formula & space group & system & theory & specific surface energy [J/m2] \\
\hline
Li4Hf2In3Fe3 & F-43m & (110) surface & ML-GGA-PBEsol & 1.4 \\
LaNbN₃(110) slab & C2/m, #12 & - & ML-r²SCAN & 1.0 \\
Tl₂SiTe₃(100) slab & Cmc2₁, #36 & - & ML-r²SCAN & 0.1 \\
Sr₂IBr₃(101̄4) slab & R3̄m, #166 & - & ML-r²SCAN+rVV10 & 0.2 \\
BaY₃Cd₂Rh₂(114) slab & I4/mcm, #140 & - & ML-r²SCAN & 0.8 \\
NdP₂(100) slab & P2₁/c, #14 & - & ML-r²SCAN & 0.8 \\
Nb₆At₁₃F(120) slab & Aea2, #41 & - & ML-r²SCAN & 0.0 \\
chromium molybdate(221̄) slab & C2/c, #15 & - & ML-r²SCAN & 0.6 \\
Th₉Pa₄Al₂In₃C₁₀(101̄0) slab & P6₃/mmc, #194 & - & ML-r²SCAN & 1.3 \\
Sc2AsP & P4/nmm & (111) surface & ML-r²SCAN & 0.9 \\
Pb2CrNbO6 & Fm-3m & (311) surface & ML-r²SCAN & 1.0 \\
Rb₄Ce₃US₈(0001) slab & R3̄m, #166 & - & ML-r²SCAN+rVV10 & 0.5 \\